Ba2AgIn3Sc4 (space group P-4m2) / ML-r²SCAN+rVV10 / interband ε2 (2 eV): 15
Sr3InCNCl2 (space group Pnma) / ML-r²SCAN / total infrared intensity: 5104 km/mol
Co2SbAs (space group Pmma) / ML-r²SCAN / cohesive energy: 3.8 eV/atom
C24K16Cd2N14O6 (space group P-1) / ML-r²SCAN+rVV10 shifted to the HSE06 gap / Abbe number: 19